Estimates for ideal, clean interfaces

With surrogate r2SCAN+rVV10, we obtain for the TiTc(110)/SnSe(100) (Pnma) interface (remark: this method failed a lab check: work of separation) a work of separation of 2.2 J/m².
Calculations on the V3Sb(100)/Ca(100) interface with surrogate r2SCAN+rVV10 yield a work of separation of 1.8 J/m².